Machine-learning estimates, not calculations

According to surrogate r2SCAN+rVV10, Im-3m Nb(110) on P42/mnm NiF2(110) (remark: this method failed a lab check: work of separation) has a work per unit area to separate the interface into two free surfaces of 1.21 J/m².
At the surrogate r2SCAN+rVV10 level, a W2C (111)/ScTaO4 (11-1) junction (remark: this method failed a lab check: work of separation) shows a work per unit area to separate the interface into two free surfaces of 2.54 J/m².
At the surrogate r2SCAN+rVV10 level, a Rb2PtCl6 (110)/TmN (100) junction shows a work per unit area to separate the interface into two free surfaces of 0.47 J/m².
At the surrogate r2SCAN+rVV10 level, P63/mmc V2AlC(10-10) on Fm-3m PtIn2(110) shows a work per unit area to separate the interface into two free surfaces of 1.7 J/m².